Machine-learning estimates, not calculations

crystal, theory, remark, result
ZrB₂(10-11) on a V₃B₄(001) substrate, estimated r2SCAN+rVV10, -, work of separation (WoS) 4.39 J/m2
NdS(100) on a LuPd(110) substrate, estimated r2SCAN+rVV10, -, work of separation (WoS) 1.27 J/m2
Cr₂AlC(0001) on a Zr₃GeO₈(101) substrate, estimated r2SCAN+rVV10, this method failed a lab check: work of separation, work of separation (WoS) 2.55 J/m2
TiAl(101) on PdCoO2(01−11) (delafossite structure), estimated r2SCAN+rVV10, "this method has passed no lab check, and failed one on pairs that react", interfacial cleavage energy 4.59 J/m2
Co₂Al₉(001) on a FeSi(100) substrate, estimated r2SCAN+rVV10, this method failed a lab check: work of separation, work of separation (WoS) 3.88 J/m2
Na(100) on a BaO₂(110) substrate, estimated r2SCAN+rVV10, this method failed a lab check: work of separation, work of separation (WoS) 0.44 J/m2
Zr₅Si₃(10-10) on a GaP(100) substrate, estimated r2SCAN+rVV10, this method failed a lab check: work of separation, work of separation (WoS) 3.11 J/m2
P6/mmm SrAg5(0001) on Pnma Ni3B(010), estimated r2SCAN+rVV10, -, work of separation (WoS) 2.84 J/m2